Machine-learning estimates (not first-principles results):

Calculations on C replacing N in GaN (space group P63mc) with ML-hybrid DFT (HSE06) (remark: further charges may be stable) yield a transition level above valence band (0/-1) of 0.81 eV. With ML-r2SCAN+rVV10, we obtain for a (100)-oriented surface of Fr2Mg2BrCl5 (space group Pmc21) a surface energy of 0.34 J/m2. Calculations on CsCl(110) grown on CaCN2(11-20) with ML-r2SCAN+rVV10 with HSE06 band edges yield a valence offset (film less substrate) of -2.10 eV. Calculations on amorphous Sb28Te72 with an ML model of a learned potential yield a density of 6.09 g/cm³.